Estimates, from a fitted model

ML-estimated band gap [eV]
HI4O12Sc is 4.30
Cu3O3Sm is 2.24
As4Ga4HgSe is 0.97
RbAsSe2O7 is 4.53
SbAsPb0.5Ba0.5S4 is 1.69
KSr4Ho3O12 is 4.29
AgIrO2 is 1.70
Bi2Cd3Cl8S2 is 3.14
O15P2Se3Sr2 is 5.11
Cr2K2Pb2S9Sn is 1.17
C2/c Gd3IPb2Se8 is 1.10
P63/mmc N2OZr2 is 3.04
RbNdFe3S5 is 0.69
CuSbPbS2.3Se0.7 is 1.12
Pa-3 OsS0.8Se1.2 is 1.51
AgSbO2 is 2.56
Cs2MgSe8Si3 is 2.90
Bi3Ga4O10 is 2.56
Sr0.1Ba0.9LiSb is 1.12
F-43m Cr6PSe5Cl is 1.25
SbTe0.9Se0.1I is 1.25
Sr0.06Ca0.94Ba2O3 is 4.54
As2CuO7Pd is 2.57
La0.14Gd1.86Sn2O7 is 4.88